Estimated by a model fitted to DFT

Formula & Symmetry & Case & Method & Result \\
\hline
TiO2 & P42/mnm & migration of interstitial fluorine, rutile, charge +1 & ML-r2SCAN & migration enthalpy 1.54 eV \\
polar orthorhombic HfO2 & - & Se(i)(-2) & ML-r2SCAN & migration energy 1.22 eV \\
TaC & - & vacancy-mediated F_C (V_C partner), rock-salt & ML-estimated r2SCAN & diffusion barrier 2.94 eV \\
orthorhombic YF3 & - & mobile interstitial S, q = -2 & surrogate r2SCAN & activation energy for migration 1.18 eV \\
hexagonal La2O3 & - & Pt in interstitial configuration in charge state +1 & surrogate r2SCAN & diffusion barrier 1.06 eV \\
BAs & F-43m & B-site Na with an adjacent B vacancy in charge state +1, zinc-blende & ML-predicted HSE06 & long-range migration barrier 3.75 eV \\
In2O3 & - & C(i) in the +4 charge state, bixbyite & estimated r2SCAN & activation energy for migration 1.7 eV \\
bixbyite Y2O3 & - & interstitial Cl atoms with charge +1 & estimated r2SCAN & migration barrier 1.68 eV \\
NiSi2 & - & Pd_Si bound to a nearest-neighbour Si vacancy, fluorite-type & ML-r2SCAN & migration barrier 1.69 eV \\
ZnSe & - & diffusing Co interstitials in the -1 charge state, zinc-blende & estimated r2SCAN & kinetic barrier to long-range diffusion 0.62 eV \\
ZnS & - & vacancy-assisted Te on S sites (with V_S) [+2], zinc-blende & estimated HSE06 & kinetic barrier to long-range diffusion 2.07 eV \\
TeZn & - & interstitial vanadium diffusion, neutral & ML-predicted r2SCAN & migration barrier 1.05 eV \\